These calculated values have been blurred a little, so none is exact

approximate HSE06 run on monoclinic hafnium oxide (P2₁/c), C_O–Hᵢ (remark: C_O–H_i(+7) may not be converged; the host may rearrange around C_O(+6); C_O(+6) may not be converged) finished: complex binding energy (Fermi level at the host's own trapped hole's level, positive means attraction) = -1.83 eV
approximate r2SCAN run on 4H-silicon carbide (P6₃mc), Si-vacancy-assisted migration of Si-site Ge, charge state 0, unpaired electrons: 2 finished: migration barrier at least along [2 1 0] = 5.08 eV
approximate HSE06 run on m-zirconia, N_O–Hᵢ finished: complex binding energy ((N_O–Hᵢ)⁺² formed from N_O⁺¹ + Hᵢ⁺¹, positive means attraction) = 0.67 eV
approximate HSE06 run on sapphire (alumina), F_O–V_O (remark: F_O–v_O(-2) has rearranged away from the named sites) finished: complex binding energy ((F_O–V_O)⁻² formed from F_O⁻¹ + V_O⁻¹, positive means attraction) = 0.87 eV
approximate HSE06 run on diamond cubic silicon, Sn_Si–V_Si finished: complex binding energy ((Sn_Si–V_Si)⁰ formed from Sn_Si⁰ + V_Si⁰, positive means attraction) = 1.29 eV
approximate HSE06 run on β-Ga2O3 (C2/m), Be on Ga's site next to Li on Ga's site (remark: the host may rearrange around Be_Ga–Li_Ga(+1)) finished: complex binding energy ((Be_Ga–Li_Ga)⁺¹ formed from Be_Ga⁰ + Li_Ga⁺¹, positive means attraction) = 0.61 eV
approximate HSE06 run on 2H-aluminum nitride, V_Al (remark: v_Al can rearrange into a lower defect) finished: double acceptor level (−1/−2) below E_c = 3.67 eV
approximate HSE06 run on zinc-blende SiGe (F-43m), C_Si–V_Si, an ordered alloy (remark: C_Si–v_Si(0) can rearrange into a lower defect; C_Si–v_Si can rearrange into a lower defect) finished: donor level (+1/0) above E_v = -0.05 eV